Machine-learning estimates, not calculations

According to surrogate HSE, the Sr-F pair (Sr_Al–F_O) in theta-Al2O3 (remark: shallow levels aren't counted) has a transition level above valence band (+2/+1) of 0.24 eV.
At the surrogate HSE level, the F-Pt pair (F_i–Pt_C) in 4H-SiC shows a binding energy (positive if they attract) (Pt_C(+1) + F_i(+1) → Pt_C–F_i(+2)) of 1.61 eV.
At the estimated HSE level, the Fe-Nb pair (Fe_i–Nb_Hf) in monoclinic HfO2 (remark: shallow levels aren't counted) shows a transition level below conduction band (-1/-2) of 0.14 eV.